Estimates, from a fitted model

# ML-estimated tensile modulus [gigapascals]
Ti0.05Hf0.95N0.8 is 356
AgRuO2 is 113
LaHfSiN is 185
ScCrTaTiZrN5 is 378
Sr0.05Ba0.95ZrO3 is 240
Ti3MgC2 is 234
LaGeMo is 103
CrCu is 175
Ba0.42Ni4Sb4.97Sn7.03 is 111
Nb3Ta2 is 121
Sc0.98Ca0.02CrO3 is 273
InRh12 is 325
Ti0.38Ta0.53Rh0.0873Co0.0027C is 465
CdSb2O4 is 47.8
HfScTaNbC4 is 455
Cs2ZnBi12 is 28.4
Ti3Si3H2N2 is 259
Hf3Zr2C3N2 (No. 225) is 441
CrGe2 is 206
Ti4HC4N is 394
hafnium diphosphate is 138
Ba13Ga6N12H8 is 64
Ta0.2805Al0.45Fe0.22Se0.0495 is 240
Yb4GeC3 is 103
Cr5Ge4 is 178
RbYbH4 is 31.1
Ta0.7Ti0.3B is 519
Ge2Ni5 is 177
V2OC is 306
Li6Pt5S13 is 67
Co0.19Zr0.81B2 is 472
TiHfS4 is 65